# Predictions of a model fitted to DFT for known or invented materials (not simulated directly)

Crystal, Space group, Functional, Unscreened plasma energy of free electrons [eV]
monoclinic Ca2Ag2Zr, #15, ML-r²SCAN, 2.37
monoclinic ordered LaSb0.8P0.2, #12, ML-r²SCAN+rVV10, 1.23
tetragonal Sc5ZrNi4, #123, ML-r²SCAN, 4.70
Y6ZnSe5, C2/m, ML-r²SCAN+rVV10, 3.42